Calculated results with some random noise added

{"compound": "HfO₂", "space_group": "Pca2₁", "system": "Si_Hf–C_O center", "method": "approximate hybrid DFT (HSE06)", "binding energy (positive if bound) for neutral pair from neutral constituents [eV]": 1.42}
{"compound": "GaN", "system": "Ca_Ga–Ca_Ga center", "method": "approximate hybrid DFT (HSE06)", "binding energy (positive if bound) for Ca_Ga⁻ + Ca_Ga⁻ -> (Ca_Ga-Ca_Ga)²⁻ [eV]": -0.52}